Task: estimate the ML-r2SCAN with HSE06's shift result for non-crystalline GeSiSe (atomic ratio Ge:Si:Se = 24:19:57) (remark: a learned potential made the glass; this method failed a lab check).
Answer: predicted Tauc bandgap E$_{g}$ 1.53 eV

Task: estimate the ML-r2SCAN+rVV10 result for non-crystalline Si–P–Zr–O (17.4 at.% Si, 10.1 at.% P, 4.1 at.% Zr and 68.4 at.% O) (remark: a learned potential made the glass).
Answer: mass density 2.64 g/cc

Q: What does an ML model of a dielectric-dependent hybrid with spin–orbit coupling give for the junction between YGa$_{0.75}$Lu$_{0.25}$O$_{3}$ and LaScO$_{3}$, (001) orientation, at the in-plane lattice constant of SrTi$_{0.75}$Ge$_{0.25}$O$_{3}$ (remark: this method failed a lab check)?
A: The VBO (YGa$_{0.75}$Lu$_{0.25}$O$_{3}$ − LaScO$_{3}$) is -0.04 eV.

Task: estimate the ML-r2SCAN with HSE06's shift result for amorphous In25Te59Se16 (remark: a learned potential made the glass; this method failed a lab check).
Answer: predicted Tauc bandgap E$_{g}$ 0.81 eV

Task: estimate the ML-DFT (r2SCAN) result for AgOs on amorphous Al2O3 (remark: a learned potential made the glass; this method failed a lab check).
Answer: effective metal work function 4.08 eV

Task: estimate the ML-DFT (r2SCAN) result for Al as a dilute alloying solute in Ni (Fm$\bar{3}$m, no. 225).
Answer: solution enthalpy referenced to the pure solute element -1.50 eV

Task: estimate the ML-DFT (r2SCAN) result for Nb$_{2}$V$_{4}$C$_{3}$ (Immm, no. 71).
Answer: predicted bandgap 0.00 eV

Task: estimate the ML-DFT (r2SCAN) result for the ScAu/GaSb(100) interface.
Answer: areal energy density of the interface 0.24 J m⁻²

Q: What does ML-DFT (r2SCAN) give for Zr$_{5}$AlN$_{3}$ (P6$_{3}$/mcm, no. 193)?
A: The resistivity ρ at 300 K is 61 uOhm cm.

Task: estimate the ML model of the study of adsorption in HSE06+D4 (starting from r2SCAN's structures) result for the ($\bar{1}$11) Ba$_{5}$Co$_{2}$NiH$_{16}$ surface (P1, no. 1).
Answer: adsorption energy ΔE_H calculated with HSE06+D4 -0.37 eV

Q: What does ML-hybrid DFT (HSE06) give for amorphous Si43Al33Y24 oxynitride with 28% N (remark: a learned potential made the glass)?
A: The predicted band gap including tail states is 4.46 eV.

Q: What does ML-HSE06 with spin–orbit coupling give for the junction between InGaAs (In content 6.25%) and AlAsP (P content 18.75%), (001) orientation, at the in-plane lattice constant of AlP$_{0.875}$Sb$_{0.125}$ (remark: this method failed a lab check)?
A: The CBO (AlAs$_{0.8125}$P$_{0.1875}$ − In$_{0.0625}$Ga$_{0.9375}$As) is -0.13 eV.

Q: What does ML-DFT (r2SCAN) give for CaFePdAs$_{2}$ (I$\bar{4}$m2, no. 119)?
A: The elastic shear modulus is 24.3 GPa.

Q: What does ML-hybrid DFT (HSE06) give for Mg$_{8}$MoSn$_{7}$Sb$_{15}$I (P1, no. 1)?
A: The predicted bandgap is 0.65 eV.

Q: What does ML-r2SCAN+U give for Y$_{2}$NiTiO$_{6}$ (P2$_{1}$/c, no. 14)?
A: The electron effective mass is 4.6 m_0.

Q: What does ML-r2SCAN with HSE06's shift give for non-crystalline GaAsSe (atomic ratio Ga:As:Se = 6:26:68) (remark: a learned potential made the glass; this method failed a lab check)?
A: The predicted Tauc bandgap E$_{g}$ is 1.45 eV.

Q: What does ML-r2SCAN+rVV10 give for amorphous Mg30Se70 (remark: a learned potential made the glass)?
A: The E-modulus is 29.4 GPa.

Task: estimate the ML-r2SCAN+rVV10 result for hexagonal Co(0001) on top of half-Heusler NbFeSb(100) (remark: this method failed a lab check).
Answer: work of separation 3.35 J m⁻²

Task: estimate the ML-DFT (r2SCAN) result for non-crystalline Al–Mg–Si–Ti–O–N (15.3 at.% Al, 14.5 at.% Mg, 11.4 at.% Si, 2.6 at.% Ti, 37.7 at.% O and 18.5 at.% N) (remark: a learned potential made the glass).
Answer: form. energy -2.35 eV/atom

Task: estimate the ML-DFT (r2SCAN) result for Mg4Pt6O19 (I23).
Answer: bulk elastic modulus 119 GPa

Q: What does ML-DFT (r2SCAN) give for Cs2BiWO4(PO4) (Ibca) (remark: without LO-TO splitting)?
A: The top zone-centre optical mode is 1103 1/cm.

Task: estimate the ML-r2SCAN+rVV10 with HSE06 band edges result for a Si$_{\mathrm{P}}$ center in Ba$_{3}$Sn$_{2}$P$_{4}$ (P2$_{1}$/c, no. 14) (in the growth that favours it most) (remark: further charges may be stable).
Answer: defect formation energy with E$_{F}$ halfway between the VBM and CBM 1.67 eV

Task: estimate the ML-BEEF-vdW, on RPBE's structures result for the (20$\bar{2}$1) CrSi$_{2}$ surface (P6$_{4}$22, no. 181).
Answer: ΔE_CO* (BEEF-vdW) -1.71 eV

Task: estimate the ML model of a learned potential result for amorphous Al67Si27Ti6 oxide.
Answer: mass density 2.72 g/cc

Task: estimate the ML-r2SCAN+rVV10 result for the (100) Ba$_{2}$PbTeO$_{2}$ surface (Cmmm, no. 65).
Answer: surface energy per unit area 0.41 J m⁻²

Task: estimate the ML model of a dielectric-dependent hybrid with spin–orbit coupling result for the junction between β-Al$_{0.5}$In$_{0.25}$Ga$_{1.25}$O$_{3}$ and β-AlIn$_{0.5}$Ga$_{0.5}$O$_{3}$, (010) orientation, at the in-plane lattice constant of β-AlGaO$_{3}$ (remark: this method failed a lab check).
Answer: VBO (β-Al$_{0.5}$In$_{0.25}$Ga$_{1.25}$O$_{3}$ − β-AlIn$_{0.5}$Ga$_{0.5}$O$_{3}$) 0.13 eV

Q: What does ML-r2SCAN+rVV10 with HSE06 band edges give for a Cd$_{\mathrm{Se}}$ center in ordered Mg$_{0.75}$Cd$_{0.25}$Se (P$\bar{4}$3m, no. 215) (remark: further charges may be stable)?
A: The transition level ε(+1/0) measured from the VBM is 2.12 eV.

Task: estimate the ML-DFT (r2SCAN) result for the (130) surface of PtSiO4 (C2/c).
Answer: ionisation energy 7.12 eV

Task: estimate the ML-r2SCAN+U result for CrSeO$_{4}$ (Cmcm, no. 63).
Answer: hole effective mass m$_{p}$* 3.5 m_0

Task: estimate the ML-DFT (r2SCAN) result for Ag$_{3}$Ga$_{3}$Al$_{2}$ (C2/m, no. 12).
Answer: free-carrier plasma frequency 6.69 eV

Q: What does ML-DFT (r2SCAN) give for InF$_{3}$ (R$\bar{3}$c, no. 167)?
A: The high-frequency relative permittivity is 2.23.

Task: estimate the ML-DFT (r2SCAN) result for a single Sc ↔ B site swap in ScB$_{3}$O$_{6}$ (Ibam, no. 72) (charge: 0).
Answer: ΔE for site exchange of a nearby atom pair 3.26 eV